# Machine-learning estimates for known or invented materials (not first-principles results)

[ML-r²SCAN] monoclinic TiHf₂S₆ (No. 12): r2SCAN electronic dielectric constant = 9.4
[ML-HSE06] tetragonal ordered TlSn₀.₅Ge₀.₅TeO (No. 87): high-frequency dielectric constant ε_∞ = 11.0
[ML-r2SCAN+U and HSE06] V2Fe2W3O16 (R3m): high-frequency dielectric constant ε_∞ = 4.07
[ML-HSE06] monoclinic U₂Rb₂IO₆F (No. 11): high-frequency dielectric constant ε_∞ = 3.41
[ML-r²SCAN] monoclinic KRbGeSeS₂ (No. 12): high-frequency dielectric constant ε_∞ = 3.66
[ML-HSE06] monoclinic ordered Mg₀.₂₅Zn₀.₇₅SO₄ (No. 3): high-frequency dielectric constant ε_∞ = 2.64
[ML-HSE06] orthorhombic IrMnSe₂F (No. 62): high-frequency dielectric constant ε_∞ = 9.1
[ML-HSE06+D3] rhombohedral Sn₂Li₂Se₃ (No. 166): high-frequency dielectric constant ε_∞ = 11.9
[ML-r²SCAN] monoclinic Ti₄Li₂O₉ (No. 12): high-frequency dielectric constant ε_∞ = 4.45
[ML-r2SCAN+U+rVV10 and HSE06] triclinic BaCu₃Ni₄P₈O₂₈ (No. 2): high-frequency dielectric constant ε_∞ = 3.04
[ML-HSE06, on the structure from r2SCAN] triclinic Mo₄TiMgCs₂O₁₆ (No. 2): high-frequency dielectric constant ε_∞ = 3.03
[ML-r2SCAN+U and HSE06] monoclinic CuMnTiO₄ (No. 12): high-frequency dielectric constant ε_∞ = 5.58